ML-r2SCAN predicts that a neutral O vacancy in SnLa2ZrO7 (P2/c) (O-rich) has a formation enthalpy of 4.55 eV. ML-r2SCAN predicts that Y₂Ru₂Ge (001) (No. 15) has an electron work function of 3.22 eV. ML-r2SCAN predicts that Ti3Ga on BeTe(110) has an interfacial energy per unit area (γ_int) of 0.55 J/m2. ML-r2SCAN gives Ti₆InGa₂ (No. 189) a G of 61 GPa. ML-r2SCAN gives a neutral N vacancy in ZnSrV4N8 (P-31m) (N-rich) a formation enthalpy of 1.52 eV. ML-r2SCAN+rVV10 predicts that Fm-3m LuS(100) on P6/mmm TaB2(10-12) (remark: this method failed a lab check) has an interface separation energy of 2.57 J/m2. ML-r2SCAN with hybrid band edges gives the Hf₀.₈Zr₀.₂O₁.₄₅N₀.₃₆/GaAs interface (remark: a learned potential made the glass; this method failed a lab check) a conduction-edge offset (Hf₀.₈Zr₀.₂O₁.₄₅N₀.₃₆ minus GaAs) of 1.47 eV. ML-r2SCAN predicts that FrErO₂ (010) (No. 64) (remark: 4f levels left out) has an IP of 2.68 eV. an ML model of the study of adsorption in HSE06 (starting from r2SCAN+rVV10's structures) gives Ti₈C₄O₃ (01-15) (No. 166) a H adsorption energy (HSE06) of -1.11 eV. ML-r2SCAN+rVV10 gives Pt₂GeBi₃ (101) (No. 6) a specific surface energy of 0.85 J/m2. ML-r2SCAN predicts that Hf₃Cu₂Sc₄ (No. 12) has a ΔHf of -0.04 eV per atom. ML-r2SCAN gives LaPt2Sb2 (I4/mmm) a resistivity ρ at 300 K of 49 μΩ·cm.